ML estimates for known or invented materials.

Task: estimate the ML-DFT-r2SCAN result for La4In3 [#148].
Answer: intrinsic resistivity at 300 K 238 micro-ohm cm

Q: What does ML-r2SCAN with HSE06 band edges give for substitutional indium on the tin site in Ta2FePtSn2 [#122] (remark: further charges may be stable)?
A: The acceptor ionization energy (0/-1) is 0.06 eV.

Task: estimate the ML-r2SCAN+rVV10 with HSE06 band edges result for monoclinic Ga2O3 (100) with a CuScS2 (11-20) overlayer.
Answer: valence band offset ΔEv (positive if lower in Ga2O3) 3.22 eV

Q: What does ML-HSE06 on a learned potential's paths give for V_O migration in SrCoRhO4 [#160] (ion charge: -2, path: the easiest)?
A: The migration barrier is 1.26 eV.

Task: estimate the ML-HSE06 + SOC result for the ZnSe1−xTex (x = 0.9375)/Cd0.375Mg0.625Se0.8125Te0.1875 heterojunction on a (001) Al0.75Ga0.25As0.1875Sb0.8125 substrate (remark: this method failed a lab check).
Answer: conduction band offset ΔEc (positive if lower in ZnSe0.0625Te0.9375) -0.65 eV

Q: What does ML-DFT-HSE06 give for ordered RhIn0.5Al0.5 [#123]?
A: The estimated bandgap energy is 0.00 eV.

Q: What does ML-r2SCAN+rVV10 give for NaCl (100) on a HfS3 (001) substrate (remark: this method failed a lab check)?
A: The separation work is 0.22 J m⁻².

Task: estimate the ML-DFT-r2SCAN result for YGa2N3 [#36].
Answer: incompressibility 160 GPa

Q: What does ML-r2SCAN+rVV10 with HSE06 band edges give for SrSiO3 (11-1) with a CaPtO3 (010) overlayer?
A: The valence band offset ΔEv (positive if lower in SrSiO3) is 2.20 eV.

Task: estimate the ML-DFT-r2SCAN result for Zn2PtO4 [#51].
Answer: incompressibility 173 GPa

Task: estimate the ML-DFT-r2SCAN result for Co3Ag/ZrO2 (remark: a learned potential made the glass).
Answer: unrelaxed interfacial separation energy per unit area 0.81 J m⁻²

Task: estimate the ML-DFT-r2SCAN result for Sc3Ta8Mo [#156].
Answer: estimated bandgap energy 0.00 eV

Q: What does ML-DFT-r2SCAN give for the (021) surface of Sc2ThCo [Pnma]?
A: The E_vac − EF is 3.18 eV.

Q: What does ML-DFT-r2SCAN give for Hf4BN2 [C2/m]?
A: The estimated bandgap energy is 0.00 eV.

Task: estimate the ML-r2SCAN+rVV10 result for Tl (0001) bonded to corundum-type Ga2O3 (11−20) (remark: this method failed a lab check).
Answer: ideal work of separation (W_sep) 0.61 J m⁻²

Task: estimate the ML-DFT-r2SCAN result for Co12Al4As3 [#131].
Answer: G 80 GPa